A fitted model's guesses for real and hypothetical materials:

According to ML-r²SCAN, Sr2Ag4Ge2PdSe10 (I-42m, tetragonal) has a formation energy of -0.68 eV per atom.
According to ML-r²SCAN, P8Al7Ge2SiAs14 (Cm, monoclinic) has a formation energy of -0.31 eV per atom.
At the ML-r²SCAN level, the zinc hafnium bromide ZnHfBr6 (Fm-3m, cubic) shows a formation energy of -1.31 eV per atom.
According to ML-r²SCAN, intermetallic Mg2ZnAl2 (Immm, orthorhombic) has a formation energy of 0.00 eV per atom.
According to ML-r²SCAN+rVV10, SrHfS3 (Pnma) has a formation energy of -2.13 eV per atom.
According to ML-r²SCAN+rVV10, the scandium mercury oxide Sc3HgO5 (R-3m, rhombohedral) has a formation energy of -3.17 eV per atom.
At the ML-r²SCAN level, intermetallic Ca3Ho16Ti8Ga21 (P-43n, cubic) shows a formation energy of -0.57 eV per atom.
At the ML-r²SCAN level, intermetallic Zr4Hf2In5 (C2/m, monoclinic) shows a formation energy of -0.32 eV per atom.
According to ML-r²SCAN, Ta2Nb2Cr7Ge (P2221) has a formation energy of 0.04 eV per atom.
According to ML-PBEsol, Nb12SiP (Cccm, orthorhombic) has a formation energy of -0.28 eV per atom.
At the ML-r²SCAN+rVV10 level, In6Ga4Si5Pt5S30 (P21, monoclinic) shows a formation energy of -0.71 eV per atom.
At the ML-r²SCAN level, intermetallic Y20NbV16In3 (P4/mmm, tetragonal) shows a formation energy of 0.00 eV per atom.